Learned estimates of DFT results for known or invented materials (not simulated directly).

| compound | symmetry | functional | ΔH_f [eV/atom] |
|---|---|---|---|
| Sr3Zn14Pd3PtAu | #12 | ML-DFT-r2SCAN | -0.40 |